# Machine-learning estimates for known or invented materials

Task: estimate the ML-r²SCAN result for boron indium calcium oxide glass (In/(B+In+Ca) = 0.42, Ca/(B+In+Ca) = 0.05) (remark: a learned potential made the glass).
Answer: ε(0) 9.7

Q: What does ML-r²SCAN give for amorphous Ga4Ge4Se92 (remark: a learned potential made the glass)?
A: The ε(0) is 8.6.

Task: estimate the ML-r²SCAN result for zinc indium phosphorus oxide glass (In/(Zn+In+P) = 0.26, P/(Zn+In+P) = 0.1) (remark: a learned potential made the glass).
Answer: ε(0) 12.8

Task: estimate the ML-r²SCAN result for amorphous B51Al49 oxynitride with 16% N (remark: a learned potential made the glass).
Answer: ε(0) 6.36